# Neural-network predictions for known or invented materials

When antisite O on the S sublattice (OS) in monoclinic Bi5O2NS4 [C2/m] (under the most favorable growth conditions for the defect) is calculated with ML-r²SCAN with HSE06 band edges (remark: further charges may be stable), the E_form (EF at midgap) is 0.51 eV.
When Ho on Zn's site in ZnBe4Se5 [I-4] (in the growth that favours it most) is calculated with ML-r²SCAN+rVV10 with HSE06 band edges (remark: further charges may be stable), the E_form (EF at midgap) is 2.38 eV.
When interstitial H in Ba2P2S6 [P21/c] (in the growth that favours it most) is calculated with ML-r²SCAN+rVV10 with HSE06 band edges (remark: further charges may be stable), the E_form (EF at midgap) is 1.75 eV.
We ran ML-r²SCAN+rVV10 with HSE06 band edges on a Ca self-interstitial (Ca_i) in trigonal calcium antimonide [P-3m1] (under the most favorable growth conditions for the defect) (remark: further charges may be stable) and found that its E_form (EF at midgap) is 0.46 eV.
We ran an ML model of the study of a defect (r²SCAN, against HSE06's band edges) on Mo on the Cu site (MoCu) in monoclinic GaIn2Cu3Se6 [C2] (remark: further charges may be stable) and found that its defect formation energy E_f (EF at midgap, most favorable chemical potentials) is 2.65 eV.
We ran ML-r²SCAN with HSE06 band edges on Er at the Cu position in copper selenophosphate (Cu3PSe4) [I-42m, No. 121] (growth conditions most conducive to defect formation) (remark: further charges may be stable) and found that its E_form (EF at midgap) is 2.76 eV.
We ran ML-r²SCAN with HSE06 band edges on Mn on the Si site (MnSi) in orthorhombic BaSi2O2N2 [Pbcn] (under the most favorable growth conditions for the defect) (remark: further charges may be stable) and found that its E_form (EF at midgap) is 2.42 eV.
We ran ML-r²SCAN with HSE06 band edges on Ga on Zn's site in Mg5ZnO6 [C2/m] (in the growth that favours it most) (remark: further charges may be stable) and found that its E_form (EF at midgap) is -0.19 eV.